Estimated by a model fitted to DFT

Within ML-hybrid DFT (HSE06), a lithium–silicon defect pair (Li_Hf–Si_Hf) in polar orthorhombic hafnium oxide [Pca2_1] (remark: shallow levels aren't counted) is found to have a (0/-) defect level above the top of the valence band of 1.21 eV.